Machine-learning estimates, not calculations

## P63/mmc NbSe2(0001) on I4/mmm Gd2BiO2(103)
estimated r²SCAN+rVV10 results
work of separation: 1.06 J/m²

## film of cubic Laves phase ZrW2(110) on cubic V3Ge(110)
estimated r²SCAN+rVV10 results
work of separation: 5.88 J/m²

## film of cubic RuAl(110) on rhombohedral KLaO2(10-14)
estimated r²SCAN+rVV10 results
remark: this method failed a lab check: work of separation
work of separation: 0.79 J/m²

## film of cubic V3Si(110) on rhombohedral Ni3S2(01-12)
estimated r²SCAN+rVV10 results
work of separation: 4.66 J/m²

## film of rhombohedral MgAl2Se4(0001) on X1-La2SiO5(100)
estimated r²SCAN+rVV10 results
work of separation: 0.33 J/m²

## film of hexagonal Tb(0001) on C49 ZrSi2(010)
estimated r²SCAN+rVV10 results
work of separation: 3.62 J/m²

## Cmcm ZrGe2(010) on Fm-3m PtIn2(110)
estimated r²SCAN+rVV10 results
work of separation: 2.13 J/m²

## film of orthorhombic MgSiN2(010) on orthorhombic MgTi2O5(110)
estimated r²SCAN+rVV10 results
work of separation: 2.15 J/m²

## I4/mmm In(101) on P-3m1 TiSe2(0001)
estimated r²SCAN+rVV10 results
work of separation: 0.62 J/m²

## film of cubic LuPd(111) on cubic FeNi3(100)
estimated r²SCAN+rVV10 results
work of separation: 3.43 J/m²

## Pm-3n Mo3Ge(100) on F-43m BeS(100)
estimated r²SCAN+rVV10 results
remark: this method failed a lab check: work of separation
work of separation: 2.44 J/m²

## film of trigonal Ta2C(10-10) on orthorhombic AlGaN2(110) [wurtzite (10-10)]
estimated r²SCAN+rVV10 results
remark: this method failed a lab check: work of separation
work of separation: 4.49 J/m²

## Li(110) on top of BaSO4(100) (baryte type)
estimated r²SCAN+rVV10 results
remark: this method failed a lab check: a work of adhesion's change between two substrates
work of separation: 0.96 J/m²

## film of cubic Cu3Au(110) on CsCl-type YbIn(111)
estimated r²SCAN+rVV10 results
work of separation: 2.55 J/m²

## film of cubic TaIr3(100) on orthorhombic IrGe(011)
estimated r²SCAN+rVV10 results
work of separation: 4.09 J/m²

## film of orthorhombic Cu2SnTe3(121) on tetragonal AgInSe2(101)
estimated r²SCAN+rVV10 results
remark: this method failed a lab check: work of separation
work of separation: 0.55 J/m²